Estimated by a model fitted to DFT

compound; system; theory; binding energy of the complex for Ge_Ga (q = +1) + O_i (q = 0) → (Ge_Ga–O_i) (q = +1) (> 0 is attractive) [eV]
wurtzite gallium nitride; O_i–Ge_Ga center; surrogate HSE06; 0.06